Surrogate-model predictions

Task: estimate the surrogate r2SCAN+rVV10 result for Co2MnGe(110) deposited on Ba2MgWO6(111) (remark: this method failed a lab check: work of separation).
Answer: work per unit area to separate the interface into two free surfaces 1.16 J/m2